compound & space group & case & theory & remark & result \\
\hline
Ge2MoWO10 & R3 & - & ML-G0W0 with spin-orbit coupling & - & estimated band gap 4.40 eV \\
CsAuU$_{2}$V$_{2}$O$_{12}$(100) surface & Pc & - & ML-DFT-r2SCAN & - & surface energy 0.32 J/m² \\
PdNi$_{2}$O$_{4}$ (palladium nickel oxide) & Pna2$_{1}$ & v$_{O}^{0}$ defect, in the oxygen-rich limit & ML-DFT-r2SCAN & - & formation energy 2.11 eV \\
cubic AgBr (100) on a tetragonal BaTiO$_{3}$ (100) substrate, lattice match 2 & - & - & ML-r²SCAN+rVV10 & this method failed a lab check & work of separation 0.84 J/m² \\
SrVO$_{3}$Br(001) surface & Pnma & from the bulk band edges & ML-DFT-r2SCAN & - & ionization energy 7.56 eV \\
Ga$_{10}$Si$_{2}$O$_{19}$ & Cmc2$_{1}$ & Ne$_{i}$ defect & an ML model of the study of a defect (r²SCAN, against HSE06's band edges) & further charges may be stable & defect's formation energy in mid-gap, under the growth that favours it 0.38 eV \\
Zr$_{2}$Si deposited on ZnTe (110) & - & - & ML-DFT-r2SCAN & - & interface energy 0.69 J/m² \\
Ta2WO8 & P21212 & - & ML-DD-RSH-CAM with spin-orbit coupling & - & estimated band gap 4.76 eV \\
AgGaGeS$_{4}$ & I$\bar{4}$ & Mn$_{S}$ defect & ML-DD-RSH-CAM & further charges may be stable & transition level above valence band (0/-1) 2.42 eV \\
Ba7Hf(BO3)6 & R-3 & O vacancy & ML-DFT-HSE06 & further charges may be stable & transition level above valence band (0/-1) 5.59 eV \\
Ir(001) on TeO2(101) (paratellurite structure) & - & - & ML-r²SCAN+rVV10 with HSE06 band edges & - & electron barrier 2.12 eV \\
AgNiBiF6 & P-6 & - & ML-DFT-HSE06 & - & electronic permittivity 2.94 \\
Ir-Cu-Zn compound Ir$_{14}$CuZn & I4/mmm & - & ML-DFT-r2SCAN & - & estimated band gap 0.00 eV \\
Th$_{3}$V$_{6}$Si$_{3}$Tc$_{3}$Au$_{4}$(331) surface & F$\bar{4}$3m & - & ML-DFT-r2SCAN & - & surface energy 1.69 J/m² \\
Ag & Fm-3m & dilute Pd solute & ML-DFT-r2SCAN & - & heat of solution from its element -0.22 eV \\
Au (110)/ML WSSe (S side down) junction & - & - & ML-r²SCAN+rVV10 & - & unrelaxed work of separation 0.76 J/m² \\
Y$_{4}$MnSe$_{7}$ (yttrium manganese selenide) & Cm & (40$\bar{1}$)-oriented surface & ML-r²SCAN+rVV10 & - & ionization energy 5.47 eV \\
amorphous Zr86Ti8Al6 oxide & - & - & ML-r²SCAN+rVV10 & a learned potential made the glass & Young's modulus 140 GPa \\
a-Al$_{2}$O$_{3}$–Sb$_{3}$Co interface & - & - & ML-DFT-r2SCAN & a learned potential made the glass; this method failed a lab check & effective work function 4.72 eV \\
BiCrTeO$_{6}$ & P$\bar{3}$1c & - & ML-r²SCAN+U and HSE06 & - & electronic permittivity 4.68 \\
P-62m TaN(10-10) on F-43m CdTe(110) & - & - & ML-r²SCAN+rVV10 with HSE06 band edges & this method failed a lab check & electron barrier 0.08 eV \\
monolayer SnSe2 on Bi(0001) & - & - & ML-r²SCAN+rVV10 with HSE06 band edges & this method failed a lab check & electron barrier 0.11 eV \\
MoRh3 on Ge(001) & - & - & ML-DFT-r2SCAN & - & interface energy 0.21 J/m² \\
Y$_{2}$Sn$_{3}$Se$_{2}$O$_{4}$ & R3 & Zr$_{Y}$ defect & ML-DFT-HSE06 & further charges may be stable & transition level above valence band (+1/0) 1.61 eV \\
tetragonal TiAlN$_{2}$ (001) [rock salt (100)]/hexagonal WS$_{2}$ (0001) interface & - & - & ML-r²SCAN+rVV10 with HSE06 band edges & this method failed a lab check & electron barrier 0.39 eV \\
Ra$_{2}$Ta$_{2}$O$_{7}$ (radium tantalum oxide) & Cmcm & - & ML-r²SCANh & - & estimated band gap 4.22 eV \\
Ca$_{15}$NiGe$_{16}$O$_{48}$ & Cm & - & ML-GW (G0W0@r²SCAN) & - & estimated band gap 3.00 eV \\
Mg-Pd-Cu compound MgPdCu & Cm & - & ML-DFT-r2SCAN & - & bulk modulus 116 GPa \\
Sr$_{7}$PdF$_{16}$ (strontium palladium fluoride) & R$\bar{3}$m & (10$\bar{1}$7)-oriented surface & ML-DFT-r2SCAN & - & surface energy 0.48 J/m² \\
InGaS2 & P21/m & neutral In vacancy, In-rich & ML-r²SCAN+rVV10 & - & formation energy 2.32 eV \\
Cu-Ti-Ga compound Cu$_{2}$TiGa & P6$_{3}$/mmc & (10$\bar{1}$6)-oriented surface & ML-DFT-r2SCAN & - & surface energy 1.97 J/m² \\
BaSc$_{2}$Ag$_{4}$Si$_{4}$ (barium scandium silver silicide) & Immm & - & ML-DFT-r2SCAN & - & formation energy -0.40 eV per atom \\